{"compound": "Ag3Cu2F7", "space_group": "I4/mmm, no. 139", "method": "ML-DFT-r2SCAN", "ωp [eV]": 1.5}
{"compound": "La3Rh2Si2SrTa3", "space_group": "P-1, no. 2", "method": "ML-DFT-r2SCAN", "ωp [eV]": 2.1}
{"compound": "Mn2O4Rh", "space_group": "C2/m, no. 12", "method": "ML-r2SCAN+U", "ωp [eV]": 1.5}
{"compound": "MoO5Zn3", "space_group": "C2/m, no. 12", "method": "ML-DFT-r2SCAN", "ωp [eV]": 0.9}